Estimated by a model fitted to DFT

Compound & Symmetry & System & Functional & Result \\
\hline
SiGe, ordered as zinc blende (the real alloy is random) & - & As on Si's site next to interstitial C & ML-predicted HSE06 & binding energy at E_F = the valence band's top 0.09 eV \\
HfO2 & Pca21 & first-neighbour pair formed by Y at a site normally held by Hf and As substituting for Hf & estimated HSE06 & binding energy for E_F pinned at the host's own trapped hole's level 0.26 eV \\
cubic Y2O3 & Ia-3 & carbon substituting for yttrium paired with a carbon interstitial & estimated HSE06 & pair binding energy for a Fermi level at the conduction band's bottom 0.72 eV \\
wurtzite GaN & P63mc & S_N-Fe_i complex & ML-estimated HSE06 & defect-pair binding energy for S_N(+1) + Fe_i(0) → S_N–Fe_i(+1) 0.03 eV \\